# Predictions of a model fitted to DFT for real and hypothetical materials

ML-r2SCAN+rVV10 gives BaCaBi3 (Pnna) a B_0 of 35 GPa.

ML-DFT-r2SCAN predicts that CsMgF3 (Pm-3m) has a m_h* of 4 mₑ.

ML-DFT-r2SCAN predicts that the ReW/amorphous HfSiO4 interface (remark: a learned potential made the glass) has an unrelaxed work of adhesion of 1.8 J/m².

ML-DFT-r2SCAN predicts that crystalline Rh3YN4 on amorphous ZrO2 (remark: a learned potential made the glass) has an unrelaxed work of adhesion of 2.2 J/m².

ML-DFT-r2SCAN gives La2Rh4Sn3As (P-4m2) a modulus of rigidity (G) of 34 GPa.

ML-r2SCAN with HSE06 band edges gives a film of ZrAs on GaN (000-1) (remark: this method failed a lab check) a barrier height Φ_Bn of 0.2 eV.

ML-r2SCAN+rVV10 predicts that MgTe2O6F2 (P-3) has an electron effective mass of 0.6 mₑ.

ML-DFT-r2SCAN gives LaYGa3AgGe4 (P-3) an E_f of -0.5 eV per atom.